{"formula": "crystalline NbPtN2 on amorphous HfO2", "xc": "ML-DFT-r2SCAN", "remark": "a learned potential made the glass", "unrelaxed interfacial separation energy per unit area [J/m²]": 2.1}
{"formula": "Cu(100) (Fm-3m) on top of MgB4(101) (Pnma)", "xc": "ML-r2SCAN+rVV10 with HSE06 band edges", "remark": "this method failed a lab check", "ΦBn [eV]": 0.9}
{"formula": "Ti with Sc in solid solution (600 K)", "xc": "ML-DFT-r2SCAN", "free energy of grain boundary segregation [eV]": -0.1}
{"formula": "BaCu2P2Se6", "sg": "P-1", "xc": "ML-DFT-r2SCAN", "low-frequency dielectric constant": 12}
{"formula": "Al-Y-Si-Ta-O glass (cation ratio Al:Y:Si:Ta = 52:36:8:4)", "xc": "ML-DFT-r2SCAN", "remark": "a learned potential made the glass", "ΔE_form [eV/atom]": -3.4}
{"formula": "SrReO3 (100)", "sg": "C2/m", "xc": "ML-DFT-r2SCAN", "ionization energy [eV]": 3.0}
{"formula": "Sn2Te3O8", "sg": "Cmcm", "case": "interstitial Ni", "xc": "an ML model of the study of a defect (r2SCAN, against HSE06's band edges)", "remark": "further charges may be stable", "defect formation enthalpy at mid-gap EF under the growth conditions most favourable to the defect [eV]": 1.8}
{"formula": "RaPSi4O10", "sg": "P4/ncc", "case": "at 300 K", "xc": "ML-r2SCAN+U", "isotopically pure lattice thermal conductivity [W/m·K]": 1.6}